Rough figures, taken from calculations and perturbed at random.

Approximate PBE0 (-6/-5) level relative to the valence band maximum for La on Hf's site next to Ta on Hf's site in HfO2 (Pca21) (remark: some electrons of La_Hf–Ta_Hf(-5) may be the host's own; La_Hf–Ta_Hf(-5) may not be converged; some electrons of La_Hf–Ta_Hf(-6) may be the host's own; La_Hf–Ta_Hf(-6) may not be converged): about 6.34 eV.
Within the approximate PBE0 approximation, the (+1/+3) level relative to the valence band maximum for Ge on Y's site next to a vacancy of O in cubic Y2O3 (Ia-3) takes the value about 3.13 eV.
In approximate HSE, the (+1/+2) level relative to the valence band maximum associated with Se on Si's site next to interstitial Ni in diamond cubic Si (Fd-3m) is about 0.53 eV.
We consider the S_O-Liᵢ associate in baddeleyite-type HfO₂ (remark: some electrons of S_O–Li_i(0) may be the host's own; a level of S_O–Li_i may be missing), for which the approximate r²SCAN (0/+1) level relative to the valence band maximum is about 4.81 eV.
For the (0/+1) level relative to the valence band maximum for a Be_Al center in corundum (Al₂O₃), the approximate PBE0 value is 1.3 eV.
The approximate r²SCAN functional places the (-2/-1) level relative to the valence band maximum for Al on Si's site next to Hf on Si's site in beta-Si3N4 (P63/m) (remark: some electrons of Al_Si–Hf_Si(-2) may be the host's own) at 4.49 eV.
For the N_C-V_Si associate in 4H-SiC (remark: N_C–v_Si can rearrange into a lower defect), the approximate HSE (-3/-2) level relative to the valence band maximum is 2.64 eV.
For the Te_As-V_Ga associate in CuAu-type In₀.₅Ga₀.₅As (atomically ordered alloy), the approximate r²SCAN (-2/-1) level relative to the valence band maximum is about 0.11 eV.
Method: approximate r²SCAN; property: (+4/+6) level relative to the valence band maximum; structure: the N_O-V_O associate in hexagonal La₂O₃ (P3̄m1) (remark: N_O–v_O(+6) has rearranged away from the named sites; N_O–v_O(+6) may not be converged; a level of N_O–v_O may be missing); value: 0.7 eV.
Within approximate HSE, the (0/+1) level relative to the valence band maximum for F on C's site next to P on Si's site in 4H-SiC (P63mc) comes to 2.82 eV.
The (0/+1) level relative to the valence band maximum that approximate HSE assigns to the P_Si-P_Si associate in zinc-blende Si₀.₅Ge₀.₅ (atomically ordered alloy) (remark: P_Si–P_Si(0) can rearrange into a lower defect; P_Si–P_Si can rearrange into a lower defect; at or just beyond a band edge in HSE06) is 1.0 eV.
